Estimated by a model fitted to DFT

At the surrogate r2SCAN+rVV10 level, Cmcm HfGe2(010) on P4/mbm Nb3Si2(111) shows a work of separation of 3.23 J m-2.

According to surrogate r2SCAN+rVV10, cubic TmAu (110) deposited on SiO$_2$ (101) [I-42d] (remark: this method failed a lab check: work of separation) has a work of separation of 2.74 J m-2.

According to surrogate r2SCAN+rVV10, tetragonal Sr$_3$SiO$_5$ (101) deposited on rhombohedral Ge$_4$As$_2$Te$_7$ (0001) has a work of separation of 0.63 J m-2.

According to surrogate r2SCAN+rVV10, R-3m SrCN2(01-12) on Cmce BaSiN2(010) has a work of separation of 0.51 J m-2.

According to surrogate r2SCAN+rVV10, I4/m Ti5Te4(110) on I41/amd Sn(100) has a work of separation of 0.59 J m-2.

According to surrogate r2SCAN+rVV10, cubic LaPt$_2$ (110) deposited on tetragonal NbTe$_4$ (110) has a work of separation of 1.82 J m-2.

According to surrogate r2SCAN+rVV10, I4/mcm Zr2Ni(101) on P63/mmc MoSe2(0001) (remark: this method failed a lab check: work of separation) has a work of separation of 1.35 J m-2.

According to surrogate r2SCAN+rVV10, hexagonal LiPd (0001) deposited on fcc Au (110) has a work of separation of 2.95 J m-2.